Predictions of a model fitted to DFT:

palladium (Pd) (Fm-3m), dilute Mn dopant
functional: ML-r²SCAN
heat of solution from its element: -1.64 eV